# Machine-learning estimates for real and hypothetical materials (not simulated directly)

When Si16H36Ag2N4O5 (C2) is calculated with ML-r2SCAN+rVV10, the stiffness matrix element C11 is 30 GPa.
We ran ML-DFT-r2SCAN on the lanthanum hafnium scandium nitride La10Hf5Sc8N5 (P-62m) and found that its stiffness matrix element C11 is 118 GPa.
We ran ML-r2SCAN+rVV10 on mercury(I) fluoride (HgF) (P21/m) and found that its stiffness matrix element C11 is 68 GPa.
When the cesium zirconium tantalum nitride CsZr2Ta2N5 (P-43m) is calculated with ML-DFT-r2SCAN, the stiffness matrix element C11 is 361 GPa.
We ran ML-DFT-r2SCAN on the aluminum tungsten silicide Al9W4Si (P63/mmc) and found that its stiffness matrix element C11 is 301 GPa.
When K4Eu2USn4O16 (P-1) is calculated with ML-DFT-r2SCAN, the stiffness matrix element C11 is 191 GPa.
We ran ML-r2SCAN+rVV10 on Nb3Ge28Te19S7 (R3) and found that its stiffness matrix element C11 is 73 GPa.
We ran ML-DFT-r2SCAN on Ag6Mo2O7BrF3 (P3m1) and found that its stiffness matrix element C11 is 90 GPa.
When the Cu-Pd-Al compound CuPd3Al (Cmcm) is calculated with ML-DFT-r2SCAN, the stiffness matrix element C11 is 238 GPa.
We ran ML-DFT-r2SCAN on O4IrAg2 (C2/m) and found that its stiffness matrix element C11 is 188 GPa.
We ran ML-r2SCAN+rVV10 on AlAsS4 (C2/c) and found that its stiffness matrix element C11 is 50 GPa.
When Fe3B7O13Br (R3c) is calculated with ML-r2SCAN+U, the stiffness matrix element C11 is 277 GPa.
We ran ML-DFT-r2SCAN on the Cr-Rh-Sc compound CrRh4Sc3 (I4/mmm) and found that its stiffness matrix element C11 is 246 GPa.
When MnPt3S8 (R-3m) is calculated with ML-r2SCAN+rVV10, the stiffness matrix element C11 is 156 GPa.
We ran ML-DFT-r2SCAN on the La-Rh-In compound La3RhIn (P63/mmc) and found that its stiffness matrix element C11 is 71 GPa.
We ran ML-r2SCAN+rVV10 on the strontium sulfide Sr2S3 (C2/m) and found that its stiffness matrix element C11 is 72 GPa.
We ran ML-DFT-r2SCAN on the Y-Sr compound Y13Sr2 (P-1) and found that its stiffness matrix element C11 is 60 GPa.
When BaCaRu2O6 (Pmc21) is calculated with ML-DFT-r2SCAN, the stiffness matrix element C11 is 295 GPa.
When Sc5MnSbIr (C2) is calculated with ML-DFT-r2SCAN, the stiffness matrix element C11 is 123 GPa.
We ran ML-DFT-r2SCAN on K2ZrSi3O9 (P63/m) and found that its stiffness matrix element C11 is 117 GPa.
When Tl2TeI6 (Fm-3m) is calculated with ML-r2SCAN+rVV10, the stiffness matrix element C11 is 23 GPa.
When the strontium cerium ruthenium oxide Sr6Ce2RuO12 (C2/m) is calculated with ML-r2SCAN+U, the stiffness matrix element C11 is 178 GPa.
When Ba2Ag2IrPd2F19 (Pmma) is calculated with ML-DFT-r2SCAN, the stiffness matrix element C11 is 64 GPa.
We ran ML-DFT-r2SCAN on Zr3TiNb2VB12Mo3 (Cmmm) and found that its stiffness matrix element C11 is 544 GPa.